## Pt₃NbB₈ in R3m
ML-r2SCAN, quasi-harmonic to first order results
mean linear thermal expansion coefficient at 300 K from r2SCAN: 6.2 ppm/K

## ordered Mg₀.₅Zn₀.₅SnSbP in P2₁/m
ML-r2SCAN+rVV10 results
α_V/3 at 300 K: 6.7 ppm/K

## TiTaN in Cmmm
ML-r2SCAN, quasi-harmonic to first order results
mean linear thermal expansion coefficient at 300 K from r2SCAN: 5.4 ppm/K

## C₁₉H₁₃ClN₂ in P-1
ML-r2SCAN+rVV10, quasi-harmonic to first order results
mean linear thermal expansion coefficient at 300 K from r2SCAN: 21.7 ppm/K

## LaGaSnGe in Pmmm
ML-r²SCAN results
α_V/3 at 300 K: 18.4 ppm/K

## Mg3PdH in Pm-3m
ML-r2SCAN, quasi-harmonic to first order results
mean linear thermal expansion coefficient at 300 K from r2SCAN: 16.9 ppm/K

## Zn₃Ta in Pm-3m
ML-r²SCAN results
α_V/3 at 300 K: 10.7 ppm/K

## CoHf₄C₂ in P-3
ML-r2SCAN, quasi-harmonic to first order results
mean linear thermal expansion coefficient at 300 K from r2SCAN: 6.6 ppm/K

## Mo₂Sn₆La₁₂Sr₄Ba₃O₃₇ in Pm
ML-r2SCAN, quasi-harmonic to first order results
mean linear thermal expansion coefficient at 300 K from r2SCAN: 8.7 ppm/K

## Ni₃MgSb₂ in P6₃/mmc
ML-r2SCAN, quasi-harmonic to first order results
mean linear thermal expansion coefficient at 300 K from r2SCAN: 16.8 ppm/K

## RhLaSeO₆ in P312
ML-r2SCAN, quasi-harmonic to first order results
mean linear thermal expansion coefficient at 300 K from r2SCAN: 4.2 ppm/K

## Ta₃LaK₂O₁₀ in P23
ML-r2SCAN, quasi-harmonic to first order results
mean linear thermal expansion coefficient at 300 K from r2SCAN: 9.3 ppm/K

## dimagnesium carbide in P-1
ML-r²SCAN results
α_V/3 at 300 K: 13.0 ppm/K

## Ir₃TiO₈ in Immm
ML-r²SCAN results
α_V/3 at 300 K: 3.9 ppm/K

## neodymium oxide in C2/m
ML-r²SCAN results
α_V/3 at 300 K: 9.0 ppm/K

## Gd₄PbTe₃ in I4/mmm
ML-r2SCAN+rVV10, quasi-harmonic to first order results
mean linear thermal expansion coefficient at 300 K from r2SCAN: 11.5 ppm/K

## Ba₂LiSnBRh in P4/mmm
ML-r²SCAN results
α_V/3 at 300 K: 17.0 ppm/K

## Ni₃Li in Imm2
ML-r2SCAN, quasi-harmonic to first order results
mean linear thermal expansion coefficient at 300 K from r2SCAN: 13.6 ppm/K

## dizirconium carbide in R3m
ML-r2SCAN, quasi-harmonic to first order results
mean linear thermal expansion coefficient at 300 K from r2SCAN: 5.5 ppm/K

## Bi3Te4 in I-43d
ML-r2SCAN+rVV10 results
α_V/3 at 300 K: 19.9 ppm/K

## Bi₇CuIn₁₄Zr₆Se₉ in P4/nmm
ML-r2SCAN+rVV10, quasi-harmonic to first order results
mean linear thermal expansion coefficient at 300 K from r2SCAN: 14.0 ppm/K

## ZnAg₆Si in P-6m2
ML-r2SCAN, quasi-harmonic to first order results
mean linear thermal expansion coefficient at 300 K from r2SCAN: 24.0 ppm/K

## HgCaC₄ in P6/mmm
ML-r²SCAN results
α_V/3 at 300 K: 13.1 ppm/K

## PtB2 in P6/mmm
ML-r²SCAN results
α_V/3 at 300 K: 8.3 ppm/K